Rough figures, taken from calculations and perturbed at random

According to approximate HSE06 hybrid DFT, a La-on-Hf substitution paired with a Ta-on-Hf substitution in hafnium(IV) oxide [Pca2_1] (remark: some electrons of La_Hf–Ta_Hf(-4) may be the host's own; La_Hf–Ta_Hf(-4) may not be converged; some electrons of Ta_Hf(-3) may be the host's own) has an association energy (positive means attraction) for (La(Hf)–Ta(Hf))^{4-} from La(Hf)^{1-} + Ta(Hf)^{3-} of 0.13 eV.